Estimates from a network trained on simulations for known or invented materials

## La2CuGaS5(100) surface (Cmc2_1), from the bulk band edges
ML-HSE06 results
ionization energy: 5.2 eV

## TiO(SeO4) (C2/c), (010) slab, from the bulk band edges
ML-HSE06 results
ionization energy: 9.5 eV

## TbMoO4Cl (P-1), (001) surface, from the bulk band edges
ML-HSE06 results
remark: 4f levels left out
ionization energy: 9.0 eV

## BaCN2(111) surface (P4/nmm), from the bulk band edges
ML-HSE06 results
ionization energy: 4.6 eV

## Na2MnCl4(001) surface (P4/ncc), from the bulk band edges
ML-HSE06 results
ionization energy: 7.5 eV

## Ba2ZnSe3 (Pnma), (001) surface, from the bulk band edges
ML-HSE06 results
ionization energy: 4.9 eV

## CsTmS2 (R-3m), (10-11) surface, from the bulk band edges
ML-r2SCAN+rVV10 results
remark: 4f levels left out
ionization energy: 4.2 eV

## GdBiO4(010) surface (C2/c), from the bulk band edges
ML-r2SCAN results
ionization energy: 7.7 eV

## CaZn2Si2O7(111) surface (Cmcm), from the bulk band edges
ML-r2SCAN results
ionization energy: 6.7 eV

## MgBeTe2(110) surface (I-42d), from the bulk band edges
ML-r2SCAN+rVV10 results
ionization energy: 5.7 eV

## Bi3AlSn2Te8 (C2/m), (010) surface, from the bulk band edges
ML-r2SCAN+rVV10 results
ionization energy: 4.8 eV

## Sr3ReP25(112) surface (Immm), from the bulk band edges
ML-HSE06 results
ionization energy: 5.1 eV

## Ba3Hf3Si2O13(10-10) surface (P-62m), from the bulk band edges
ML-r2SCAN results
ionization energy: 6.3 eV

## CrNO4(112) surface (Cmcm), from the bulk band edges
ML-r2SCAN+U results
ionization energy: 7.2 eV

## Ca2Sb3ICl4F12(10-1) surface (C2), from the bulk band edges
ML-HSE06 results
ionization energy: 7.6 eV

## BaAl2P2(011) surface (P2_1/c), from the bulk band edges
ML-r2SCAN results
ionization energy: 3.5 eV

## Ra2VO4(001) surface (I4/mmm), from the bulk band edges
ML-HSE06 results
ionization energy: 2.6 eV

## K2TiSe3(100) surface (C2/c), from the bulk band edges
ML-HSE06 results
ionization energy: 4.3 eV

## AgAl3As2O2(112) surface (P-4m2), from the bulk band edges
ML-HSE06 results
ionization energy: 5.4 eV

## Si2C (I-42d), (103) surface, from the bulk band edges
ML-HSE06 results
ionization energy: 5.5 eV

## Zr2Pd2InSb (I-42d), (101) surface, from the bulk band edges
ML-HSE06 results
ionization energy: 4.2 eV

## SrS(131) surface (Cmcm), from the bulk band edges
ML-r2SCAN+rVV10 results
ionization energy: 4.5 eV

## Cs2KCu2Br7(010) surface (Cm), from the bulk band edges
ML-HSE06 results
ionization energy: 6.6 eV

## Ca6O4(BO3)(NO3) (Pmmn), (101) slab, from the bulk band edges
ML-r2SCAN+rVV10 results
ionization energy: 4.9 eV